Surrogate-model predictions

ML-predicted HSE06 gives a Zr atom occupying an Al site beside Nb replacing an Al atom in θ-Al2O3 (remark: shallow levels aren't counted) a location of ε(0/-1) above the valence band edge of 5.67 eV.

ML-predicted HSE06 predicts that Fe on Zr's site next to Nb on Zr's site in monoclinic ZrO2 (remark: shallow levels aren't counted) has a -1/-2 thermodynamic level (from VBM) of 4.24 eV.